Machine-learning estimates, not calculations

Crystal	Symmetry	Case	Method	Migration barrier [eV]
3C-silicon carbide	-	I hopping between interstitial positions, q=-1	ML-estimated DFT-r2SCAN	1.43
SnO	P4/nmm	As migration by the interstitial mechanism, tetragonal, charge +1	ML-DFT-HSE06	0.93
ZrO2	P42/nmc	Ga migration by the interstitial mechanism, tetragonal, charge +3	ML-DFT-HSE06	2
fluorite-type calcium fluoride	-	v(F)-mediated N(F) diffusion, q=-1	ML-DFT-HSE06	1.42